Estimated by a model fitted to DFT

## alpha-aluminum(III) oxide [R-3c], complex of Ta at the Al position and Be at the Al position
ML-predicted hybrid DFT (HSE06) results
binding energy (positive if they attract) (Be_Al(-1) + Ta_Al(+2) → Be_Al–Ta_Al(+1)): 1.32 eV

## zinc blende Si0.5Ge0.5, complex of Pt at the Si position and Au at the Ge position, an ordered alloy
estimated hybrid DFT (HSE06) results
binding energy (positive if they attract) (between neutral defects): 1.17 eV

## alpha-quartz SiO2 [P3221], Y on Si's site next to interstitial Na
ML-estimated hybrid DFT (HSE06) results
binding energy (positive if they attract) (Y_Si(+1) + Na_i(+1) → Y_Si–Na_i(+2)): 0.02 eV

## monoclinic hafnium(IV) oxide [P21/c], complex of a Cu interstitial and a Cu interstitial
estimated hybrid DFT (HSE06) results
binding energy (positive if they attract) (between neutral defects): 1.31 eV

## indium gallium zinc oxide (InGaZnO4) [P2/m], complex of P at the Ga position and Ca at the Ga position, an ordered alloy
ML-estimated hybrid DFT (HSE06) results
binding energy (positive if they attract) (Fermi level at mid-gap): 1.01 eV

## α-gallium mononitride, complex of Hf at the Ga position and B at the Ga position
ML-hybrid DFT (HSE06) results
binding energy (positive if they attract) (Fermi level at mid-gap): 0.16 eV

## B1 magnesium monoxide, complex of a vanadium interstitial and a vanadium interstitial
ML-hybrid DFT (HSE06) results
binding energy (positive if they attract) (Fermi level at mid-gap): -0.75 eV

## CaF2 [Fm-3m], Hf on Ca's site next to K on Ca's site
ML-predicted hybrid DFT (HSE06) results
binding energy (positive if they attract) (Hf_Ca(+1) + K_Ca(-1) → Hf_Ca–K_Ca(0)): 0.57 eV

## diamond-cubic germanium [Fd-3m], complex of a Cu interstitial and a S substitutional
estimated hybrid DFT (HSE06) results
binding energy (positive if they attract) (between neutral defects): 0.79 eV

## 2H-tungsten(IV) selenide, complex of a H interstitial and Cd at the W position
ML-hybrid DFT (HSE06) results
binding energy (positive if they attract) (Cd_W(-2) + H_i(0) → Cd_W–H_i(-2)): 0.98 eV

## diamond cubic Si [Fd-3m], Pd on Si's site next to Sb on Si's site
ML-estimated hybrid DFT (HSE06) results
binding energy (positive if they attract) (between neutral defects): 0.85 eV

## alpha-tin(II) oxide, complex of P at the Sn position and Ga at the Sn position
ML-predicted hybrid DFT (HSE06) results
binding energy (positive if they attract) (Fermi level at mid-gap): 0.38 eV

## anatase titanium(IV) oxide, complex of a vacant O site and Li at the Ti position
estimated hybrid DFT (HSE06) results
binding energy (positive if they attract) (between neutral defects): 5.2 eV

## ordered Hf0.5Zr0.5O2 [Pc], complex of Na at the Hf position and In at the Zr position, an ordered alloy
surrogate hybrid DFT (HSE06) results
binding energy (positive if they attract) (between neutral defects): 0.83 eV

## monoclinic zirconium(IV) oxide, complex of a N interstitial and Ga at the Zr position
ML-hybrid DFT (HSE06) results
binding energy (positive if they attract) (Fermi level at mid-gap): 0.97 eV

## wurtzite aluminium nitride, complex of P at the N position and Br at the N position
estimated hybrid DFT (HSE06) results
binding energy (positive if they attract) (between neutral defects): 0.21 eV